{"formula": "Bi(0001) on an ilmenite-type MgTiO3(0001) substrate", "xc": "ML-r2SCAN+rVV10 with HSE06 band edges", "Φ_Bn [eV]": 2.55}
{"formula": "AuGaSiO5", "sg": "P1", "case": "O migration by the vacancy mechanism, path: the easiest", "xc": "ML-r2SCAN on a learned potential's paths", "diffusion energy barrier [eV]": 1.24}
{"formula": "Rb2MoO4", "sg": "P4122", "xc": "ML-r2SCAN meta-GGA", "ε_∞": 2.61}
{"formula": "triclinic Ba2Na4Ca2BiSb3", "sg": "P-1", "xc": "ML-r2SCAN+rVV10", "direction-averaged phonon thermal conductivity of the isotopically pure crystal at room temperature from the Boltzmann transport equation with r2SCAN [W/m·K]": 0.94}
{"formula": "orthorhombic lanthanum zinc silicide La12ZnSi5", "sg": "Immm", "case": "(110) face", "xc": "ML-r2SCAN+rVV10", "surface formation energy [J/m^2]": 0.99}
{"formula": "trigonal SiB2CS2", "sg": "P3m1", "case": "(11-20) face", "xc": "ML-r2SCAN+rVV10", "VBM depth below vacuum [eV]": 5.48}
{"formula": "orthorhombic Ba2CaNbPd4Pt8", "sg": "Fddd", "xc": "ML-r2SCAN meta-GGA", "formation enthalpy [eV/atom]": -0.68}
{"formula": "largely disordered Ag3Mg in contact with a-Al2O3", "xc": "ML-r2SCAN meta-GGA", "remark": "a learned potential made the glass", "unrelaxed work of separation [J/m^2]": 1.44}
{"formula": "monoclinic Dy2GeO5", "sg": "C2/c", "case": "(110) face", "xc": "ML-r2SCAN meta-GGA", "remark": "4f levels left out", "VBM depth below vacuum [eV]": 6.77}
{"formula": "triclinic MnV2GeO7", "sg": "P-1", "xc": "ML-r2SCAN+U", "predicted band gap [eV]": 1.02}
{"formula": "H-doped Ag at 900 K", "xc": "ML-r2SCAN meta-GGA", "free energy of grain boundary segregation [eV]": 0.01}
{"formula": "a-Pd0.58B0.27Ti0.15", "xc": "ML-r2SCAN meta-GGA", "remark": "a learned potential made the glass", "formation energy [eV/atom]": -0.33}
{"formula": "NbRh3/Si(001) contact, with segregated Se", "xc": "ML-r2SCAN meta-GGA", "energy per unit interface area [J/m^2]": -0.62}
{"formula": "Sb2TeSe2(0001)/BaZnOS(010) interface", "xc": "ML-r2SCAN+rVV10 with HSE06 band edges", "valence-band edge of the film above that of the substrate [eV]": 1.15}
{"formula": "crystalline W3HfC4 in contact with a-HfO2", "xc": "ML-r2SCAN meta-GGA", "remark": "a learned potential made the glass", "unrelaxed work of separation [J/m^2]": 1.98}
{"formula": "monolayer BiOCl on Cd(0001)", "xc": "ML-r2SCAN+rVV10 with HSE06 band edges", "remark": "this method failed a lab check", "Φ_Bn [eV]": -0.36}
{"formula": "orthorhombic yttrium sesquioxide", "sg": "Pnma", "case": "S interstitial (S_i), in the growth limit that most favours this defect", "xc": "ML-r2SCAN with HSE06 band edges", "remark": "further charges may be stable", "defect formation energy at mid-gap [eV]": 4.35}
{"formula": "triclinic C18H20N8O2Pd", "sg": "P-1", "xc": "ML-r2SCAN+rVV10", "bulk modulus [GPa]": 13.7}
{"formula": "amorphous As33Te67", "xc": "ML-HSE06 hybrid DFT", "remark": "a learned potential made the glass", "predicted band gap (tail states excluded) [eV]": 1.26}
{"formula": "1L arsenene contacted by Ir(100)", "xc": "ML-r2SCAN+rVV10", "unrelaxed work of separation W_sep [J/m^2]": 2.55}
{"formula": "YPt3Ru6Ag3", "sg": "Imm2", "case": "(101) surface", "xc": "ML-r2SCAN meta-GGA", "surface formation energy [J/m^2]": 1.68}
{"formula": "monoclinic Hf3Th5Be8Se3N14", "sg": "P2_1/m", "xc": "ML-HSE06 hybrid DFT", "predicted band gap [eV]": 1.98}
{"formula": "P21/c Pd7Se2(001) on Ia-3 Sc2O3(110)", "xc": "ML-r2SCAN+rVV10 with HSE06 band edges", "remark": "this method failed a lab check", "Φ_Bn [eV]": 2.73}
{"formula": "RbCdF3", "sg": "Pm-3m", "case": "(210) surface, from the bulk band edges", "xc": "ML-r2SCAN meta-GGA", "VBM depth below vacuum [eV]": 6.28}